# Surrogate-model predictions

Formula  Space group  System  Theory  Lattice thermal conductivity along the c axis [W/m·K]
Sr2ScIO6  P2_1/c, monoclinic  at 300 K  ML-r2SCAN+U  2.75